According to ML-r2SCAN+U and HSE06, O$_{12}$P$_3$SbTi (space group R-3) has an electronic contribution to the dielectric constant of 2.99.
At the ML-r2SCANh level, LaTaO4 (space group Cmc21) shows an electronic contribution to the dielectric constant of 4.48.